ML-r²SCAN+rVV10 gives La4Al7In2N13 [Ima2] (remark: without LO-TO splitting) a highest-frequency Γ mode without LO–TO splitting of 822 cm-1.
ML-r²SCAN+rVV10 predicts that the Gd2O3(110) (Ia-3)/KYS2(0001) (R-3m) interface (remark: this method failed a lab check) has a work of separation per unit area of 0.72 J/m².
an ML model of the study of a defect (r²SCAN, against HSE06's band edges) predicts that the H_i defect in ordered Ba0.5Sr0.5O [R-3m] (remark: further charges may be stable) has a defect formation energy at mid-gap under the most favorable growth conditions of 0.50 eV.
ML-r²SCAN gives Ta2Be8Cu3SiPd3 [R3m] an elastic shear modulus of 96 GPa.
ML-r²SCAN predicts that Ca2Fe2Co3B7 [Cmcm] has an intrinsic resistivity at 300 K of 53 uOhm cm.
ML-r²SCAN+rVV10 with HSE06 band edges predicts that Fd-3m ZnAl2O4(100) on Pm-3m BaSnO3(100), fit 3 has a hole barrier from ZnAl2O4 into BaSnO3 of -0.94 eV.
ML-r²SCAN+rVV10 gives amorphous Si78Y17Al5 oxide (remark: a learned potential made the glass) a density of 2.79 g/cm³.
ML-r²SCAN predicts that Nb2V3Si [P6_3/mmc] has a K0 of 198 GPa.
ML-r²SCAN with HSE06 band edges gives BP(001) contacted by Hf2Cu (remark: this method failed a lab check) an n-type Schottky barrier of 0.82 eV.
ML-r²SCAN+rVV10 gives Ba2Ag2AsN [P-6m2] an elastic shear modulus of 35.2 GPa.
ML-HSE06 + spin-orbit coupling predicts that a GaP/GaAsSb (68.75% Sb) heterostructure, strained to In0.25Ga0.75As (001) (remark: this method failed a lab check) has a hole barrier from GaP into GaAs0.3125Sb0.6875 of -0.87 eV.
ML-r²SCAN gives Ni2MnTe2 [Pnma] an elastic shear modulus of 21.2 GPa.
ML-r²SCAN+rVV10 gives XeF3 [P2_1/c] (remark: without LO-TO splitting) a highest-frequency Γ mode without LO–TO splitting of 570 cm-1.
ML-r²SCAN+rVV10 with HSE06 band edges gives monolayer antimonene on Ir(100) (remark: this method failed a lab check) an n-type Schottky barrier of 1.00 eV.
ML-r²SCAN+rVV10 predicts that amorphous Si31Fe27Sr24Al18 oxide (remark: a learned potential made the glass) has a density of 3.61 g/cm³.
ML-r²SCAN+rVV10 gives Rb3KNp2Se6 [P-3] a heat of formation of -1.62 eV/atom.
ML-r²SCAN predicts that BiPdZn2 [Cmcm] has an intraband plasma frequency of 5.02 eV.
ML-RPBE predicts that a (130) slab of SrPbCuS3 [Cmcm] has a RPBE-calculated sulfur adsorption energy ΔE_S* of 0.38 eV.
an ML model of a dielectric-dependent hybrid + spin-orbit coupling gives a La0.5Y0.5InO3/YIn0.75Lu0.25O3 heterostructure, strained to SrTiO3 (001) (remark: this method failed a lab check) an electron barrier from La0.5Y0.5InO3 into YIn0.75Lu0.25O3 of 0.34 eV.
ML-r²SCAN predicts that a (112) slab of Fe3Co [P4/mmm] has an E_vac − EF of 4.42 eV.
an ML model of the study of adsorption in HSE06+D4 (starting from r²SCAN's structures) gives a (110) slab of TiZr8 [I4/mmm] a H adsorption energy (HSE06+D4) of -1.29 eV.
ML-r²SCAN predicts that Hf2Be2C3 [Fm-3m] has an elastic shear modulus of 198 GPa.
ML-r²SCAN+rVV10 predicts that ZrNCl monolayer/Ir(111) has an unrelaxed work of separation W_sep of 0.38 J/m².
ML-r²SCAN predicts that Au2S (gold(I) sulfide) [Cmcm] has a conduction-band effective mass of 0.33 m0.
ML-r²SCAN predicts that WC on CdSe(0001) has an interfacial energy per unit area (γ_int) of 1.96 J/m².
ML-r²SCAN with HSE06 band edges gives AlN(000-1) contacted by Ti2AlC (remark: this method failed a lab check) an n-type Schottky barrier of 0.40 eV.
ML-r²SCAN+rVV10 predicts that CsAgBaBr4 [P2_1/m] has a conduction-band effective mass of 0.41 m0.
ML-r²SCAN predicts that a (10-4) slab of RaCaI4 [P2_1/c] has an ionization energy of 6.50 eV.
ML-r²SCAN gives LaMg35Pd72 [Amm2] an estimated Eg of 0.00 eV.
ML-r²SCAN gives Ba2MgSi2Ru4Au3 [P4/mmm] a K0 of 83 GPa.
ML-r²SCAN gives Tl2S3 (thallium(III) sulfide) [Cmc2_1] a conduction-band effective mass of 0.36 m0.
ML-GGA-PBEsol gives La4GeAsTe2 [P2/m] an elastic shear modulus of 34.5 GPa.